Machine-learning estimates, not calculations

## R$\bar{3}$m SrSn$_{2}$As$_{2}$(0001)/P2/c InTaO$_{4}$(010)
ML-estimated r2SCAN+rVV10 results
remark: this method failed a lab check: work of separation
work of separation: 0.54 J/m²